ML estimates for possibly hypothetical materials

Within ML-r²SCAN, FrKCoAgH$_{6}$ [P312] is found to have a conduction-band effective mass of 0.99 m_0.